Surrogate-model predictions

crystal & functional & work of separation W$_{sep}$ [J m-2] \\
\hline
CuI (11-20) (P6$_{3}$mc)/BaTiF$_{6}$ (10-10) (R-3m) & ML-predicted r2SCAN+rVV10 & 0.23 \\
P6/mmm NbB2(0001) on Im-3m Li(111) & ML-predicted r2SCAN+rVV10 & 3.46 \\